Estimated by a model fitted to DFT

Within estimated r²SCAN+rVV10, RuO2(100) covered by ThRh3(100) is found to have a work of separation W_sep of 3.28 J m-2. Within estimated r²SCAN+rVV10, Ca4As2O(001) covered by MgB4(101) is found to have a work of separation W_sep of 1.74 J m-2. P4/nmm ZrSiS(001) on Fm-3m CsH(110) was studied in estimated r²SCAN+rVV10 (remark: this method failed a lab check: work of separation), where its work of separation W_sep equals 0.32 J m-2. Within estimated r²SCAN+rVV10, CaAg(001) covered by MnIr(110) is found to have a work of separation W_sep of 2.64 J m-2. a film of Ni(111) on Y2SiO5(001) was studied in estimated r²SCAN+rVV10 (remark: this method failed a lab check: a work of adhesion's change between two substrates), where its work of separation W_sep equals 1.18 J m-2. SnSe2(0001) covered by Cu(111) was studied in estimated r²SCAN+rVV10 (remark: this method failed a lab check: work of separation), where its work of separation W_sep equals 1.4 J m-2. Within estimated r²SCAN+rVV10, Fm-3m PrN(100) on Pnma SrCO3(101) is found to have a work of separation W_sep of 0.61 J m-2. Within estimated r²SCAN+rVV10, KLaO2(10-14) covered by YAg(100) (remark: this method failed a lab check: work of separation) is found to have a work of separation W_sep of 1.47 J m-2. TiAlN2(001) [rock salt (100)] covered by Ti2N(210) was studied in estimated r²SCAN+rVV10, where its work of separation W_sep equals 3.35 J m-2. BaSnO3(110) covered by CuS2(110) was studied in estimated r²SCAN+rVV10 (remark: this method failed a lab check: work of separation), where its work of separation W_sep equals 1.44 J m-2. MnF2(100) covered by TbTe(100) was studied in estimated r²SCAN+rVV10 (remark: this method failed a lab check: work of separation), where its work of separation W_sep equals 1.05 J m-2. Within estimated r²SCAN+rVV10, P63/mcm Sc5Ge3(10-10) on Fm-3m Na2S(110) (remark: this method failed a lab check: work of separation) is found to have a work of separation W_sep of 1.22 J m-2. BaBiO3(111) covered by TiB(001) was studied in estimated r²SCAN+rVV10 (remark: this method failed a lab check: work of separation), where its work of separation W_sep equals 4.27 J m-2. Within estimated r²SCAN+rVV10, Ca3GeO(110) covered by Pb3O4(110) is found to have a work of separation W_sep of 1.78 J m-2. HoMg(100) covered by TaMoN(001) was studied in estimated r²SCAN+rVV10, where its work of separation W_sep equals 2.17 J m-2. a film of Hf(0001) on corundum-structured Ga2O3(11−20) was studied in estimated r²SCAN+rVV10 (remark: this method failed a lab check: a work of adhesion's change between two substrates), where its work of separation W_sep equals 4.03 J m-2. Within estimated r²SCAN+rVV10, a film of La(111) on SrHfO3(001) (remark: this method failed a lab check: a work of adhesion's change between two substrates) is found to have a work of separation W_sep of 1.64 J m-2. CsAgO(110) covered by CuAl2(101) was studied in estimated r²SCAN+rVV10 (remark: this method failed a lab check: work of separation), where its work of separation W_sep equals 1.32 J m-2. Pt(111) on MoN(10−10) (δ-MoN structure) was studied in estimated r²SCAN+rVV10 (remark: this method has passed no lab check, and failed one on pairs that react), where its work of separation W_sep equals 2.66 J m-2. ThCl4(100) covered by Li(111) was studied in estimated r²SCAN+rVV10 (remark: this method failed a lab check: work of separation), where its work of separation W_sep equals 0.64 J m-2. Within estimated r²SCAN+rVV10, CaMoO4(001) covered by CoPt(100) (remark: this method failed a lab check: work of separation) is found to have a work of separation W_sep of 1.38 J m-2. P-421c Pd4S(100) on Pna21 CdP2(100) was studied in estimated r²SCAN+rVV10 (remark: this method failed a lab check: work of separation), where its work of separation W_sep equals 2.39 J m-2. RbF(100) covered by RbN3(001) was studied in estimated r²SCAN+rVV10, where its work of separation W_sep equals 0.17 J m-2. Within estimated r²SCAN+rVV10, NaInSe2(01-12) covered by Cr(111) (remark: this method failed a lab check: work of separation) is found to have a work of separation W_sep of 1.96 J m-2. Within estimated r²SCAN+rVV10, Ga2AsP(100) [zincblende (110)] covered by ZnSiAs2(110) is found to have a work of separation W_sep of 1.9 J m-2. Within estimated r²SCAN+rVV10, Y3Ge5(001) covered by NbIr(101) is found to have a work of separation W_sep of 3.18 J m-2. LuRh2(110) covered by TiB2(0001) was studied in estimated r²SCAN+rVV10, where its work of separation W_sep equals 5.32 J m-2. Within estimated r²SCAN+rVV10, a film of In(101) on MoB(110) (remark: this method has passed no lab check, and failed one on pairs that react) is found to have a work of separation W_sep of 2.04 J m-2. monoclinic MoO2(010) covered by TaN(10-10) [P-6m2] was studied in estimated r²SCAN+rVV10, where its work of separation W_sep equals 1.24 J m-2. HfRu(111) covered by W2C(010) was studied in estimated r²SCAN+rVV10, where its work of separation W_sep equals 5.06 J m-2. MgAg(110) covered by Fe2B(211) was studied in estimated r²SCAN+rVV10, where its work of separation W_sep equals 2.54 J m-2. CuScO2(11-20) covered by YZn(100) was studied in estimated r²SCAN+rVV10 (remark: this method failed a lab check: work of separation), where its work of separation W_sep equals 1.95 J m-2.